Estimates for ideal, clean interfaces

Q: What does ML-estimated r²SCAN+rVV10 give for a TiH2 (101)/TiRu (110) stack?
A: The work of separation is 3.32 J/m².

Task: estimate the ML-estimated r²SCAN+rVV10 result for a fcc Co (100)/SnSe2 (0001) stack (remark: this method failed a lab check: work of separation).
Answer: work of separation 2.25 J/m²

Q: What does ML-estimated r²SCAN+rVV10 give for a GdSb (100)/CsAgO (110) stack (remark: this method failed a lab check: work of separation)?
A: The work of separation is 0.91 J/m².

Q: What does ML-estimated r²SCAN+rVV10 give for Cmcm ScGe2(010) on P63/mmc NiAs(10-11)?
A: The work of separation is 2.82 J/m².

Task: estimate the ML-estimated r²SCAN+rVV10 result for a TiN (100)/Mo2C (101) stack.
Answer: work of separation 3.32 J/m²

Q: What does ML-estimated r²SCAN+rVV10 give for a NbAu2 (10-10)/Tm (10-10) stack?
A: The work of separation is 3.84 J/m².

Q: What does ML-estimated r²SCAN+rVV10 give for a Ta4AlC3 (0001)/Ba3P4 (010) stack (remark: this method failed a lab check: work of separation)?
A: The work of separation is 2.13 J/m².

Q: What does ML-estimated r²SCAN+rVV10 give for the Ta2O5 (111)/Al (111) interface (remark: this method failed a lab check: a work of adhesion's change between two substrates)?
A: The work of separation is 1.03 J/m².

Q: What does ML-estimated r²SCAN+rVV10 give for a CuAl2 (101)/TaSb2 (20-1) stack?
A: The work of separation is 1.57 J/m².

Q: What does ML-estimated r²SCAN+rVV10 give for a Hf3Si2 (100)/Ni3Ge (100) stack?
A: The work of separation is 5.21 J/m².

Task: estimate the ML-estimated r²SCAN+rVV10 result for a RhF3 (01-12)/HfO2 (010) [Pbca] stack.
Answer: work of separation 2.41 J/m²

Task: estimate the ML-estimated r²SCAN+rVV10 result for Al3Sc(111) on Nb-ended Nb2AlC(0001) (211 MAX structure) (remark: this method has passed no lab check, and failed one on pairs that react).
Answer: work of separation 3.93 J/m²